Surrogate-model predictions

[ML-HSE] theta-Al2O3, defect pair of a carbon atom occupying an oxygen lattice site and an arsenic atom occupying an oxygen lattice site (remark: shallow levels aren't counted): E(0/-) - E_VBM = 3.7 eV
[surrogate HSE] beta-Ga2O3 in #12, defect pair of vanadium at an interstitial site and a beryllium atom occupying a gallium lattice site (remark: shallow levels aren't counted): E(+/0) - E_VBM = 3.76 eV
[ML-estimated HSE] wurtzite AlN in #186, defect pair of a magnesium atom occupying an aluminum lattice site and a lanthanum atom occupying an aluminum lattice site (remark: shallow levels aren't counted): E(0/-) - E_VBM = 1.21 eV
[ML-predicted HSE] c-In2O3, defect pair of a germanium atom occupying an indium lattice site and a beryllium atom occupying an indium lattice site (remark: shallow levels aren't counted): E(+/0) - E_VBM = 0.96 eV
[ML-HSE] HfZrO4 in Pc, Ge on Hf's site next to N on O's site, an ordered alloy (remark: shallow levels aren't counted): E(-/3-) - E_VBM = 4.66 eV
[ML-HSE] monoclinic HfO2 in P21/c, Re on Hf's site next to a vacancy of Hf (remark: shallow levels aren't counted): E(2-/3-) - E_VBM = 3.66 eV
[surrogate HSE] α-quartz SiO2, defect pair of a sulfur atom occupying an oxygen lattice site and a phosphorus atom occupying an oxygen lattice site (remark: shallow levels aren't counted): E(+/0) - E_VBM = 3.67 eV
[estimated HSE] wurtzite GaN in #186, defect pair of a scandium atom occupying a gallium lattice site and a lanthanum atom occupying a gallium lattice site (remark: shallow levels aren't counted): E(+/0) - E_VBM = 0.23 eV
[ML-HSE] C in Fd-3m, In on C's site next to interstitial H (remark: shallow levels aren't counted): E(+/0) - E_VBM = 0.36 eV
[ML-predicted HSE] rutile GeO2 in #136, defect pair of a calcium atom occupying a germanium lattice site and a beryllium atom occupying a germanium lattice site (remark: shallow levels aren't counted): E(-/2-) - E_VBM = 1.55 eV
[ML-HSE] cassiterite (SnO2), defect pair of a selenium atom occupying an oxygen lattice site and a phosphorus atom occupying a tin lattice site (remark: shallow levels aren't counted): E(3+/+) - E_VBM = 0.84 eV
[ML-predicted HSE] monoclinic ZrO2, defect pair of the zirconium self-interstitial and a tantalum atom occupying a zirconium lattice site (remark: shallow levels aren't counted): E(5+/4+) - E_VBM = 2.96 eV